Hi all, just a reminder that the ML-estimated Debye temperature θ_D of Mg6Ni7C16 (magnesium nickel carbide) is 501 K.